Every entry in this file is a machine-learned estimate of what the listed functional would return, not a calculated or measured result. Some random noise has been added.

Note that the ML-estimated r²SCAN interfacial dopant segregation energy for interstitial manganese placed at the Zr-on-Si(111) interface (remark: an idealized interface) is -2.7 eV.
The table lists the ML-estimated r²SCAN interfacial segregation energy (energy at the preferred interface site, taking the semiconductor interior as zero) for one lithium atom in an interstitial position located at the Si(110)/VSi2 boundary (remark: an idealized interface) as -1.03 eV.
With the ML-estimated r²SCAN functional, the bulk-to-interface transfer energy (dopant energy at the best interface site minus that in the semiconductor) for an extra chromium atom between lattice sites placed at the Lu-on-SiGe(110) interface (remark: an idealized interface) works out to -2.8 eV.
With the ML-estimated r²SCAN functional, the solute segregation energy (energy with the dopant at its preferred interface site less that with it in the semiconductor) for an interface between Pd3Pb and SiGe(001) containing a single cobalt interstitial (remark: an idealized interface) works out to about -1.82 eV.
Method: ML-estimated r²SCAN; property: solute segregation energy (energy with the dopant at its preferred interface site less that with it in the semiconductor); structure: antimony occupying one Ge site located at the Ge(001)/Nb5Si3 boundary (remark: an idealized interface); value: -1.21 eV.
The interface segregation energy (referenced to the dopant inside the semiconductor, negative if the best interface site attracts it) obtained with ML-estimated r²SCAN for interstitial titanium at the boundary between Ge(110) and a film of Er3Si5 (AlB2 type with ordered vacancies) (remark: an idealized interface) is -2.9 eV.
For an extra oxygen atom between lattice sites at the interface of PdCoO2 on Si(111) (remark: an idealized interface), the minimum segregation energy (interface minus semiconductor interior, at the most favourable site) expected from ML-estimated r²SCAN is -1.95 eV.
ML-estimated r²SCAN | vanadium at an interstitial site at the buried interface of YZn3-covered Si(110) (remark: an idealized interface) | segregation energy per dopant atom | about -1.6 eV
Q: What is the ML-estimated r²SCAN segregation energy (minimum dopant energy over interface sites minus its energy within the semiconductor) for zinc occupying one Si site at the plane of contact between Mo3Ge and Si(111) (remark: an idealized interface)? A: -1.92 eV.
Within ML-estimated r²SCAN, the interface segregation energy (referenced to the dopant inside the semiconductor, negative if the best interface site attracts it) for a single lithium interstitial where ZrNi2Si2 (relaxed from COD 1530965) meets Si(001) (remark: an idealized interface) comes to -0.1 eV.
We consider selenium substituting for Si at the interface between Rh2Sn (relaxed from COD 1522864) and Si(111) (remark: an idealized interface), for which the ML-estimated r²SCAN interfacial dopant segregation energy is -1.3 eV.
Note on a substitutional silicon atom at the junction of Ti5Si3 (Mn5Si3 type) and Ge(110) (remark: an idealized interface): dopant segregation energy (positive if the dopant prefers the semiconductor interior to every interface site) with ML-estimated r²SCAN is 0.1 eV.
Property: segregation energy (negative when the best interface site is more stable than a site inside the semiconductor); system: the fluorine interstitial located at the Ge(111)/YIn3 (relaxed from COD 1539399) boundary (remark: an idealized interface); ML-estimated r²SCAN value: -2.33 eV.
Method: ML-estimated r²SCAN; property: segregation energy (negative when the best interface site is more stable than a site inside the semiconductor); structure: an extra iron atom between lattice sites at the buried interface of HfN-covered Si(110) (remark: an idealized interface); value: -1.1 eV.
Question: For an extra hafnium atom between lattice sites at an interface site in the a-Sc0.6La0.4O1.5/Si(001) stack (remark: an idealized interface; a learned potential made the glass), what is the minimum segregation energy (interface minus semiconductor interior, at the most favourable site) in ML-estimated r²SCAN? Answer: about -5.7 eV.
Result for the Ti3Au/Si(001) heterointerface hosting an interstitial chlorine atom (remark: an idealized interface), ML-estimated r²SCAN level, segregation energy (energy change on moving the dopant from inside the semiconductor to its most stable interface site): -3.53 eV.
